Machine-learning estimates, not calculations

With ML-estimated hybrid DFT (HSE06), we obtain for a fluorine–hydrogen defect pair (F_{i}–H_{i}) in HfO2 (space group Pca2_1) (remark: shallow levels aren't counted) a transition level ε(+/0) measured from the VBM of 0.91 eV.